Al2SrSiGe3O12 (space group C2/c)
functional: ML-HSE06 hybrid DFT
estimated VBM–CBM gap: 5.60 eV

AlSb (001) covered by VAu2
functional: ML-r2SCAN meta-GGA
specific interface energy γ_i: 0.36 J/m²

monolayer Bi2Se3 on NiSi2(110)
functional: ML-r2SCAN+rVV10 with HSE06 band edges
remark: this method failed a lab check
n-type Schottky barrier height: -0.69 eV

Ba2Ca2CrIr (space group P-1)
functional: ML-r2SCAN meta-GGA
bare plasma frequency ω_pl: 1.61 eV

BaHf0.5Ge0.5O3/PbTiO3 heterojunction on a (001) CaZrO3 substrate
functional: an ML model of a dielectric-dependent hybrid with spin–orbit coupling
remark: this method failed a lab check
conduction band offset E_c(second layer) − E_c(first layer): -2.69 eV

AlScO2(O2) (space group Cm)
functional: ML-r2SCAN meta-GGA
static relative permittivity: 11.5

glassy (Nb2O5)0.79(In2O3)0.21
functional: ML-r2SCAN+rVV10
remark: a learned potential made the glass
density: 4.71 g/cm3

Co8GaInZn2Se16 (space group P-1)
functional: ML-r2SCAN meta-GGA
remark: without LO-TO splitting
highest phonon wavenumber at q = 0 (without LO–TO splitting): 289 cm-1